ML-r2SCAN+rVV10 predicts that RbPbLaCl$_6$ (P$\bar{3}$1c, no. 163) has a rigidity modulus of 6 GPa.